Approximate values from a learned model for known or invented materials (not calculations).

ML-DFT-r2SCAN predicts that Y3Tl2Au5F30 [No. 90] has a conduction-band effective mass of 2.75 m₀. ML-DFT-r2SCAN predicts that fresnoite-type Sr2TiSi2O8 has a conduction-band effective mass of 7.5 m₀. ML-DFT-r2SCAN predicts that Ba2La4In8Bi2O23 [No. 85] has a conduction-band effective mass of 0.67 m₀. ML-r2SCAN, without spin-orbit coupling, over all directions gives NH4LiZnCl4 [No. 33] a conduction-band effective mass of 0.49 m₀. ML-DFT-r2SCAN gives Np2OF8 [No. 12] a conduction-band effective mass of 16.5 m₀. ML-r2SCAN+U predicts that Rb2WF6 [P42/mnm] has a conduction-band effective mass of 26.0 m₀. ML-r2SCAN+U predicts that Li4TiF7 [No. 44] has a conduction-band effective mass of 24.4 m₀. ML-r2SCAN+U predicts that Cr3Ga8Mo3Rh2O24 [No. 2] has a conduction-band effective mass of 6.4 m₀. ML-r2SCAN+rVV10 gives AsPO2F6 [No. 4] a conduction-band effective mass of 1.25 m₀. ML-DFT-r2SCAN predicts that TlAuNpS3 [Cmcm] has a conduction-band effective mass of 3.9 m₀. ML-DFT-r2SCAN predicts that BaAg2F8 [No. 71] has a conduction-band effective mass of 3.7 m₀. ML-r2SCAN+rVV10 gives C8H5ScNO2S [P21/m] a conduction-band effective mass of 5.0 m₀. ML-r2SCAN+U predicts that Ti3ZnMoIr2O8 [No. 31] has a conduction-band effective mass of 1.50 m₀. ML-r2SCAN+U+rVV10 predicts that CsPbCrCl6 [No. 12] has a conduction-band effective mass of 10.1 m₀. ML-r2SCAN+U predicts that CuNb5O12 [C2/m] has a conduction-band effective mass of 1.88 m₀. ML-r2SCAN+rVV10 gives C17H14BrFP2O [No. 2] a conduction-band effective mass of 6.4 m₀.